{"compound": "YFe12C6", "space_group": "R-3m, No. 166", "method": "ML-r2SCAN", "bulk modulus [GPa]": 182}